Machine-learning estimates for possibly hypothetical materials

amorphous Se42Ge23Si19Zn16 oxide by ML-r²SCAN+rVV10 (remark: a learned potential made the glass) → Young's modulus of elasticity 46 GPa
Sc5Zn16GaNi3 [Pmmm] by ML-DFT (r2SCAN) → plasma energy ħω_p 3.6 eV
orthorhombic PdSi (111) deposited on cubic HoNiSb (100) by ML-r²SCAN+rVV10 with HSE06 band edges (remark: this method failed a lab check; 4f levels left out) → n-type Schottky barrier height 0.2 eV
Zr<sub>4</sub>Ta<sub>4</sub>N<sub>11</sub> [C2/m] by ML-DFT (r2SCAN) → predicted band gap 0.0 eV
Ta<sub>4</sub>VSi<sub>3</sub>(100) [I4/mcm] by ML-DFT (r2SCAN) → work function 4.3 eV
amorphous 38Nb<sub>2</sub>O<sub>5</sub>–32Al<sub>2</sub>O<sub>3</sub>–30B<sub>2</sub>O<sub>3</sub> (mol%) by ML-r²SCAN with HSE06's shift (remark: a learned potential made the glass; this method failed a lab check) → predicted band gap energy by the Tauc method 4.4 eV
Mg3GeN3H [C2/c] by ML-DFT (r2SCAN) → ΔE<sub>f</sub> -0.7 eV atom⁻¹
SrZr<sub>0.5</sub>Ti<sub>0.5</sub>O<sub>3</sub>/LaSc<sub>0.25</sub>Y<sub>0.75</sub>O<sub>3</sub> heterojunction on a (001) SrSnO<sub>3</sub> substrate by an ML model of a dielectric-dependent hybrid with spin–orbit coupling (remark: this method failed a lab check) → hole barrier from SrZr<sub>0.5</sub>Ti<sub>0.5</sub>O<sub>3</sub> into LaSc<sub>0.25</sub>Y<sub>0.75</sub>O<sub>3</sub> -0.1 eV